Estimated by a model fitted to DFT

Crystal  Method  Remark  Work of separation per unit area [J m⁻²]
Ti3B4(001) [Immm]/Au(110) [Fm-3m] stack  estimated r2SCAN+rVV10  -  3.5
CuAu3(100) [Pm-3m]/Ni3P(110) [I-4] stack  estimated r2SCAN+rVV10  -  2.6
TiO2(101) [P42/mnm]/InPS4(100) [I-4] stack  estimated r2SCAN+rVV10  -  0.4
NiMnSb(110) [F-43m]/CaMg2Bi2(0001) [P-3m1] stack  estimated r2SCAN+rVV10  this method failed a lab check: work of separation  1.1
Fm-3m PtIn2(111) on P-421m BaTe3(101)  estimated r2SCAN+rVV10  this method failed a lab check: work of separation  1
TaAs2(20-1) [C2/m]/LaN(100) [Fm-3m] stack  estimated r2SCAN+rVV10  this method failed a lab check: work of separation  1.3
F-43m InP(110) on I4/mcm BaTe2(101)  estimated r2SCAN+rVV10  -  0.8
Sn(100) [I41/amd]/YCo5(11-21) [P6/mmm] stack  estimated r2SCAN+rVV10  -  2.9